A fitted model's guesses for materials that may not exist (not calculations)

1. Mg4CdZnNiO7 (R3m): ML-r2SCAN+U (remark: without LO-TO splitting) highest phonon wavenumber at q = 0 (without LO–TO splitting) 626 cm-1
2. Mg3ZnO4 (Cm): ML-DFT (r2SCAN) (remark: without LO-TO splitting) highest phonon wavenumber at q = 0 (without LO–TO splitting) 586 cm-1
3. Al2Zn3Ga5Ag3 (R-3m): ML-DFT (r2SCAN) (remark: without LO-TO splitting) highest phonon wavenumber at q = 0 (without LO–TO splitting) 262 cm-1
4. RbBa2CrBr8 (P2/m): ML-r2SCAN+U+rVV10 (remark: without LO-TO splitting) highest phonon wavenumber at q = 0 (without LO–TO splitting) 243 cm-1
5. Fr4H3F (Pm-3m): ML-r2SCAN+rVV10 (remark: without LO-TO splitting) highest phonon wavenumber at q = 0 (without LO–TO splitting) 580 cm-1
6. BaIn2(TeO3)4 (P-1): ML-r2SCANh (remark: without LO-TO splitting) highest phonon wavenumber at q = 0 (without LO–TO splitting) 797 cm-1
7. CsNa2AsO4 (P21/m): ML-DFT (r2SCAN) (remark: without LO-TO splitting) highest phonon wavenumber at q = 0 (without LO–TO splitting) 838 cm-1
8. MgCo2Sn2F11 (P-1): ML-r2SCAN+U (remark: without LO-TO splitting) highest phonon wavenumber at q = 0 (without LO–TO splitting) 510 cm-1
9. HgCdTe2 (R3m): ML-r2SCAN+rVV10 (remark: without LO-TO splitting) highest phonon wavenumber at q = 0 (without LO–TO splitting) 146 cm-1
10. Cs4Rb3LiS4 (C2/c): ML-DFT (r2SCAN) (remark: without LO-TO splitting) highest phonon wavenumber at q = 0 (without LO–TO splitting) 322 cm-1
11. Sr2Al2O5 (Ima2): ML-DFT (r2SCAN) (remark: without LO-TO splitting) highest phonon wavenumber at q = 0 (without LO–TO splitting) 827 cm-1
12. Rb2SrZn(ClO2)6 (Fm-3): ML-r2SCAN+U (remark: without LO-TO splitting) highest phonon wavenumber at q = 0 (without LO–TO splitting) 938 cm-1